Surrogate-model predictions

bixbyite In2O3 (Ia-3), Sc on In's site next to a vacancy of O by ML-HSE06 => binding energy E$_{b}$ (energy cost of separating the pair) for neutral defects -0.01 eV
diamond (carbon), complex of a substitutional nitrogen dopant and interstitial chlorine by ML-HSE06 => binding energy E$_{b}$ (energy cost of separating the pair) for (N$_{\mathrm{C}}$–Cl$_{\mathrm{i}}$)$^{2+}$ formed from N$_{\mathrm{C}}^{1+}$ + Cl$_{\mathrm{i}}^{1+}$ -0.22 eV
diamond cubic elemental silicon (Fd$\bar{3}$m), complex of a substitutional antimony dopant and interstitial copper by surrogate HSE06 => binding energy E$_{b}$ (energy cost of separating the pair) for (Sb$_{\mathrm{Si}}$–Cu$_{\mathrm{i}}$)$^{1+}$ formed from Sb$_{\mathrm{Si}}^{1+}$ + Cu$_{\mathrm{i}}^{0}$ 0 eV
θ-Al2O3 (C2/m), As on Al's site next to Mg on Al's site by ML-estimated HSE06 => binding energy E$_{b}$ (energy cost of separating the pair) for Fermi energy at the valence band edge 0.35 eV
ZrSiO4 (I41/amd), Hf on Si's site next to Na on Zr's site by ML-predicted HSE06 => binding energy E$_{b}$ (energy cost of separating the pair) for (Hf$_{\mathrm{Si}}$–Na$_{\mathrm{Zr}}$)$^{1+}$ formed from Hf$_{\mathrm{Si}}^{0}$ + Na$_{\mathrm{Zr}}^{1+}$ 0.48 eV
rhombohedral lanthanum aluminium oxide (R$\bar{3}$c), complex of an arsenic dopant on an aluminum site and a gallium dopant on an aluminum site by ML-estimated HSE06 => binding energy E$_{b}$ (energy cost of separating the pair) for neutral defects 0.04 eV
beta-Ga2O3 (C2/m), P on O's site next to Si on Ga's site by ML-predicted HSE06 => binding energy E$_{b}$ (energy cost of separating the pair) for neutral defects 1.93 eV
germanium-I, complex of a substitutional beryllium dopant and interstitial copper by ML-estimated HSE06 => binding energy E$_{b}$ (energy cost of separating the pair) for (Be$_{\mathrm{Ge}}$–Cu$_{\mathrm{i}}$)$^{1-}$ formed from Be$_{\mathrm{Ge}}^{2-}$ + Cu$_{\mathrm{i}}^{1+}$ 0.77 eV
hexagonal lanthanum sesquioxide (P$\bar{3}$m1), complex of a nitrogen dopant on an oxygen site and a selenium dopant on an oxygen site by ML-predicted HSE06 => binding energy E$_{b}$ (energy cost of separating the pair) for (N$_{\mathrm{O}}$–Se$_{\mathrm{O}}$)$^{3+}$ formed from N$_{\mathrm{O}}^{3+}$ + Se$_{\mathrm{O}}^{0}$ 1.4 eV
monoclinic zirconium(IV) oxide, complex of an yttrium dopant on a zirconium site and interstitial chlorine by ML-estimated HSE06 => binding energy E$_{b}$ (energy cost of separating the pair) for (Y$_{\mathrm{Zr}}$–Cl$_{\mathrm{i}}$)$^{2+}$ formed from Y$_{\mathrm{Zr}}^{0}$ + Cl$_{\mathrm{i}}^{2+}$ 0.89 eV
α-quartz SiO2 (P3221), Sb on Si's site next to interstitial Cu by ML-predicted HSE06 => binding energy E$_{b}$ (energy cost of separating the pair) for (Sb$_{\mathrm{Si}}$–Cu$_{\mathrm{i}}$)$^{0}$ formed from Sb$_{\mathrm{Si}}^{1-}$ + Cu$_{\mathrm{i}}^{1+}$ 2.16 eV
InGaZnO4 (P2/m), Si on Ga's site next to interstitial Co, an ordered alloy by ML-HSE06 => binding energy E$_{b}$ (energy cost of separating the pair) for (Si$_{\mathrm{Ga}}$–Co$_{\mathrm{i}}$)$^{3+}$ formed from Si$_{\mathrm{Ga}}^{1+}$ + Co$_{\mathrm{i}}^{2+}$ -0.71 eV
CuAu-I ordered In$_{0.5}$Ga$_{0.5}$As, complex of a chlorine dopant on an arsenic site and interstitial nitrogen, ordered alloy phase by ML-HSE06 => binding energy E$_{b}$ (energy cost of separating the pair) for (Cl$_{\mathrm{As}}$–N$_{\mathrm{i}}$)$^{1+}$ formed from Cl$_{\mathrm{As}}^{2+}$ + N$_{\mathrm{i}}^{1-}$ 1.46 eV
2H-moly disulfide (P6$_{3}$/mmc), complex of a nitrogen dopant on a sulfur site and a tellurium dopant on a sulfur site by ML-HSE06 => binding energy E$_{b}$ (energy cost of separating the pair) for Fermi energy at the valence band edge 0.2 eV
hexagonal boron nitride, complex of interstitial carbon and interstitial lithium by ML-estimated HSE06 => binding energy E$_{b}$ (energy cost of separating the pair) for Fermi energy at the conduction band edge 3.25 eV
2H-aluminium nitride, complex of a barium dopant on an aluminum site and a tungsten dopant on an aluminum site by ML-estimated HSE06 => binding energy E$_{b}$ (energy cost of separating the pair) for (Ba$_{\mathrm{Al}}$–W$_{\mathrm{Al}}$)$^{2+}$ formed from Ba$_{\mathrm{Al}}^{1-}$ + W$_{\mathrm{Al}}^{3+}$ 1.87 eV